Note: every value here is a machine-learned estimate of the named method's result; none was calculated or measured. Some random noise has been added.

Next is a vacancy of Ca next to interstitial S in CaF2 (Fm-3m), where ML-HSE06 hybrid DFT puts the association energy (positive means attraction) for neutral defects at 5.68 eV.
Density functional theory with ML-HSE06 hybrid DFT puts the association energy for neutral pair from neutral constituents (> 0 is attractive) for B on Ti's site next to interstitial Zn in rutile TiO2 (P42/mnm) at 4.2 eV.
Applied to the Te-Cr pair (Te_O–Cr_i) in ceria (CeO2) (Fm-3m, cubic), ML-HSE06 hybrid DFT gives the E_bind for neutral pair from neutral constituents (positive if bound) as 0.4 eV.
If ML-HSE06 hybrid DFT is used for the complex formed by interstitial F and interstitial Sc in α-tin monoxide (P4/nmm, tetragonal), the resulting binding energy E_b for neutral defects (positive means attraction) is about 1.4 eV.
Applied to the Ge-As pair (Ge$_{Si}$–As$_{O}$) in alpha-quartz SiO$_2$, ML-HSE06 hybrid DFT gives the complex binding energy (neutral defects, > 0 is attractive) as 0.57 eV.
If ML-HSE06 hybrid DFT is used for a sulfur interstitial paired with an iron interstitial in 4H-SiC (P6$_3$mc, no. 186), the resulting binding energy of the complex (energy released on pairing) for neutral pair from neutral constituents is 3.2 eV.
System: the (Clᵢ–Bi_{As}) defect complex in cubic boron arsenide (F-43m); functional: ML-HSE06 hybrid DFT; binding energy of the complex (neutral pair from neutral constituents, isolated defects minus complex): 0.7 eV.
With ML-HSE06 hybrid DFT, the binding energy (positive if they attract) (between neutral defects) for a lithium–oxygen defect pair (Li_Si–O_i) in sinoite (disilicon dinitride oxide) is about 2.5 eV.
For a defect pair of a Li interstitial and a Co interstitial in zinc-blende SiC, the binding energy of the complex (positive if bound) for neutral pair from neutral constituents at the ML-HSE06 hybrid DFT level of theory is 1.2 eV.
For reference, the ML-HSE06 hybrid DFT binding energy (positive if they attract) (between neutral defects) for As on Sc's site next to interstitial F in cubic Sc2O3 (Ia-3) is 3.8 eV.
What does ML-HSE06 hybrid DFT give for the binding energy (energy cost of separating the pair) for neutral defects of the Pd_B–Sc_B pair in cubic BAs (No. 216)? 0.8 eV.
[ML-HSE06 hybrid DFT] The binding energy (positive if they attract) (between neutral defects) for C on Sb's site next to interstitial Cl in zinc-blende GaSb (F-43m) is 1.0 eV.
At the ML-HSE06 hybrid DFT level, the binding energy (positive if they attract) (between neutral defects) for Cl on S's site next to interstitial H in 2H-MoS2 (P63/mmc) is about 0.8 eV.
In the case of a Si(O)-Fe(i) pair in rutile germanium(IV) oxide (P42/mnm, #136), the E_b (positive = bound) for neutral pair from neutral constituents from ML-HSE06 hybrid DFT is 2.0 eV.
